Machine-learning estimates, not calculations

- antimony(0001) deposited on rhenium diboride-structured rhenium diboride (11−20): surrogate r2SCAN+rVV10 (remark: this method has passed no lab check, and failed one on pairs that react) work of separation 1.91 J m⁻²
- diyttrium carbide (0001) (R-3m) grown on silicon(110) (Fd-3m): surrogate r2SCAN+rVV10 (remark: this method failed a lab check: work of separation) work of separation 3.31 J m⁻²
- selenium(10-10) (P3121) grown on indium arsenide (111)A (F-43m): surrogate r2SCAN+rVV10 work of separation 0.78 J m⁻²
- diplatinum silicide (101) (I4/mmm) grown on Ge2ON2(010) (Cmc21): surrogate r2SCAN+rVV10 (remark: this method failed a lab check: work of separation) work of separation 1.95 J m⁻²
- Pnma PdSi(011) on P6/mmm NbAu2(10-10): surrogate r2SCAN+rVV10 work of separation 3.48 J m⁻²
- Ccce AuSn4(010) on P41212 TeO2(101): surrogate r2SCAN+rVV10 (remark: this method failed a lab check: work of separation) work of separation 0.44 J m⁻²
- Cs2HgO2(101) (I4/mmm) grown on TlAgTe(001) (Pnma): surrogate r2SCAN+rVV10 work of separation 0.43 J m⁻²
- radium(110) (Im-3m) grown on nickel monoboride (010) (Cmcm): surrogate r2SCAN+rVV10 work of separation 1.67 J m⁻²
- SrPd5(0001) (P6/mmm) grown on NbIr(110) (P4/mmm): surrogate r2SCAN+rVV10 work of separation 4.99 J m⁻²
- P4/mmm MnIr(110) on Fm-3m LiF(100): surrogate r2SCAN+rVV10 (remark: this method failed a lab check: work of separation) work of separation 0.52 J m⁻²
- YbIn(111) (Pm-3m) grown on NbIr3(100) (Pm-3m): surrogate r2SCAN+rVV10 work of separation 3.61 J m⁻²
- Fm-3m Au(100) on Cmc21 BaZnF4(010): surrogate r2SCAN+rVV10 (remark: this method failed a lab check: work of separation) work of separation 0.44 J m⁻²
- iridium oxide (101) (P42/mnm) grown on rubidium calcium fluoride (100) (Pm-3m): surrogate r2SCAN+rVV10 (remark: this method failed a lab check: work of separation) work of separation 1.2 J m⁻²
- FeAl3Si2(001) (Pbcn) grown on Ti3O(0001) (P-31c): surrogate r2SCAN+rVV10 work of separation 3.9 J m⁻²
- hafnium monosilicide (001) (Pnma) grown on LaCd(110) (Pm-3m): surrogate r2SCAN+rVV10 work of separation 2.16 J m⁻²
- dicobalt boride (110) (I4/mcm) grown on magnesium diboride (0001) (P6/mmm): surrogate r2SCAN+rVV10 work of separation 5.26 J m⁻²
- ruthenium aluminide (110) deposited on lithium niobate-structured lithium niobate (11−20): surrogate r2SCAN+rVV10 (remark: this method failed a lab check: a work of adhesion's change between two substrates) work of separation 1.54 J m⁻²
- YIr2(100) (Fd-3m) grown on potassium fluoride (100) (Fm-3m): surrogate r2SCAN+rVV10 (remark: this method failed a lab check: work of separation) work of separation 0.8 J m⁻²
- tungsten diboride (0001) (P63/mmc) grown on LuPd(110) (Pm-3m): surrogate r2SCAN+rVV10 work of separation 3.62 J m⁻²
- titanium monosilicide (001) (Pnma) grown on Ni2In3(0001) (P-3m1): surrogate r2SCAN+rVV10 work of separation 2.02 J m⁻²
- copper(111) (Fm-3m) grown on scandium arsenide (100) (Fm-3m): surrogate r2SCAN+rVV10 work of separation 1.9 J m⁻²
- Fm-3m ScSe(100) on F-43m ZnSe(110): surrogate r2SCAN+rVV10 (remark: this method failed a lab check: work of separation) work of separation 0.63 J m⁻²
- P63/mcm Hf5Ge3(10-10) on Fm-3m Th(100): surrogate r2SCAN+rVV10 work of separation 2.94 J m⁻²
- V3B4(001) (Immm) grown on strontium disulfide (112) (I4/mcm): surrogate r2SCAN+rVV10 (remark: this method failed a lab check: work of separation) work of separation 3.06 J m⁻²